| Compound | Symmetry | Case | Method | Remark | Result |
|---|---|---|---|---|---|
| 1L WSe₂–a-HfO₂ interface | - | - | ML-r2SCAN with hybrid band edges, after melting in r2SCAN | this method failed a lab check | electron barrier 1.53 eV |
| Rb₂PtO₂(3 2 3) surface | No. 71 | from the bulk band edges | ML-r2SCAN meta-GGA | - | ionization energy 2.61 eV |
| glassy Hf₀.₅₉Al₀.₂₂La₀.₁₉Ox | - | - | ML-r2SCAN+rVV10 | a learned potential made the glass | density 7.68 g/cm³ |
| CsSmGeSe₄ | No. 19 | - | ML-r2SCAN meta-GGA | - | bulk modulus 19.3 GPa |
| P63mc InN(11-20) on Pn-3m Cu2O(110) | - | - | ML-r2SCAN+rVV10 | this method failed a lab check | work of separation 1.77 J/m² |
| AlSb/Hg₀.₂₅Cd₀.₅₆₂₅Mg₀.₁₈₇₅Se interface grown on InP₀.₅₆₂₅Sb₀.₄₃₇₅(110) | - | - | ML-HSE06 + spin-orbit coupling | this method failed a lab check | hole barrier from the first layer into the second 1.07 eV |
| AsSeF | No. 11 | Se interstitial, in the growth that favours it most | ML-r2SCAN+rVV10 with HSE06 band edges | further charges may be stable | formation energy with Fermi level in mid gap 0.97 eV |
| I4₁/a BaWO₄(001)/Ia-3 Mg₃P₂(100) junction | - | - | ML-r2SCAN+rVV10 with HSE06 band edges | - | valence offset (film less substrate) -3.85 eV |
| Pa-3 PdSb₂(100) deposited on R-3c MgCO₃(10-14) | - | - | ML-r2SCAN+rVV10 | this method failed a lab check | work of separation 0.30 J/m² |
| PrRh2Ge | P4/mmm | - | ML-r2SCAN meta-GGA | - | bulk modulus 138 GPa |
| Fr₄Cs₂P₂PdS₁₀ | No. 15 | - | ML-r2SCAN meta-GGA | - | formation energy -1.09 eV per atom |
| KRbAg4Se4 | P21/c | - | ML-r2SCAN meta-GGA | - | bulk modulus 29.4 GPa |